formula & space group & case & method & remark & result \\
\hline
tetragonal Li2EuSiSe4 & I-42m & - & ML-r2SCAN meta-GGA & - & bulk modulus K 39.2 GPa \\
cubic SrGa5Sb3 & P-43m & - & ML-r2SCAN+rVV10 & - & estimated band gap E_g 0.00 eV \\
tetragonal neodymium oxide fluoride & P4/nmm & Ir(Nd) center & ML-HSE06 hybrid DFT & further charges may be stable; 4f levels left out & transition level ε(+/0) measured from the VBM 1.73 eV \\
hexagonal MnTiNbSe4 & P-6m2 & - & ML-r2SCAN meta-GGA & without LO-TO splitting & top zone-centre optical mode 300 cm-1 \\